{"formula": "GaB4As5", "sg": "I-4", "xc": "ML-HSE06 hybrid DFT", "optical dielectric constant": 10}
{"formula": "Mg2O5Y2", "sg": "R-3m", "xc": "ML-HSE06 hybrid DFT", "optical dielectric constant": 3.4}
{"formula": "FLaO4W", "sg": "C2/m", "xc": "ML-HSE06 hybrid DFT", "optical dielectric constant": 2.7}
{"formula": "ordered CaTe0.5Se0.375S0.125", "sg": "R3m", "xc": "ML-r2SCAN meta-GGA", "electronic part of the relative permittivity at the r²SCAN level": 4.9}